Approximate values from a learned model for materials that may not exist (not simulated directly):

Crystal, Space group, Case, Method, Result
AsCuTe, C2/m, (100) slab, ML-DFT (r2SCAN), ΔE_ads(OOH) at the r²SCAN level 4.11 eV
Cu₃Ge₄SiU₂, P4̄m2, (105) slab, ML-RPBE, RPBE adsorption energy of N -0.98 eV
C10H10N2O4, P21/c, (100) surface, ML-DFT (r2SCAN), Ead of H using r²SCAN 0.45 eV
Bi₂O₅Si, R3̄m, (101̄1) slab, an ML model of the study of adsorption in HSE06 (starting from r2SCAN's structures), F adsorption energy (HSE06) 1.30 eV
ZnInAsS, R3m, (11-20) surface, an ML model of the study of adsorption in HSE06 (starting from r2SCAN's structures), OH adsorption energy (HSE06) 0.47 eV
Cu₃MoO₃, Amm2, (010) slab, ML-RPBE, RPBE adsorption energy of H -0.14 eV
HfN₂Sc, R3̄m, (101̄4) slab, an ML model of the study of adsorption in HSE06+D4 (starting from r2SCAN's structures), H adsorption energy (HSE06+D4) -0.23 eV
Ir₅Mo₂Nb₃Pt₁₆, R3m, (404̄1) slab, an ML model of the study of adsorption in HSE06+D4 (starting from r2SCAN's structures), energy of adsorption of OH from the D4-corrected HSE06 hybrid functional -1.05 eV
Fe2TaSi, Fm-3m, (111) surface, ML-RPBE, RPBE adsorption energy of N -1.38 eV
AlTe₃Y₄, Pm3̄m, (221) slab, ML-RPBE, RPBE adsorption energy of N -1.33 eV
PdSn2, I4/mcm, (110) surface, an ML model of the study of adsorption in HSE06 (starting from r2SCAN's structures), S adsorption energy (HSE06) -0.34 eV
PW₂, Pnma, (011) slab, ML-DFT (r2SCAN), ΔE_ads(CO) at the r²SCAN level -2.11 eV
Br₆K₂RbTi, P1, (010) slab, ML-RPBE, ΔE_COOH* (RPBE) -0.02 eV
CoTcTi₂, Fm3̄m, (111) slab, ML-RPBE, ΔE_OH* (RPBE) -1.66 eV
Cs₅N₂₀Ta₁₂, C2/m, (001) slab, an ML model of the study of adsorption in HSE06 (starting from r2SCAN's structures), O adsorption energy (HSE06) 0.71 eV
Nb₃O₈TmW, P6₃/mmc, (0001) slab, an ML model of the study of adsorption in HSE06 (starting from r2SCAN's structures), H adsorption energy (HSE06) -0.69 eV
B₂DyFe₅, Immm, (114) slab, ML-RPBE, RPBE adsorption energy of H -0.75 eV
TiTaN2, I4/mmm, (111) surface, an ML model of the study of adsorption in HSE06+D4 (starting from r2SCAN's structures), energy of adsorption of CO from the D4-corrected HSE06 hybrid functional -2.07 eV
NbSi₂, P6₂22, (112̄1) slab, ML-RPBE, ΔE_OH* (RPBE) -1.06 eV
MoN₄Ta₄, I4/m, (001) slab, "ML-BEEF-vdW, on RPBE's structures", energy of adsorption Ead of sulfur at the BEEF-vdW level -2.30 eV
TiP, P63/mmc, (10-10) surface, ML-DFT (r2SCAN), Ead of H using r²SCAN -0.46 eV
HfNi₆Rh, P6̄m2, (0001) slab, "ML-BEEF-vdW, on RPBE's structures", energy of adsorption Ead of hydrogen at the BEEF-vdW level -0.65 eV
Pt₂SnTi, Cmcm, (112) slab, ML-RPBE, RPBE adsorption energy of O -0.84 eV
CCo₄Pt₂Sb₂, R3m, (011̄2) slab, ML-DFT (r2SCAN), Ead of O using r²SCAN 0.61 eV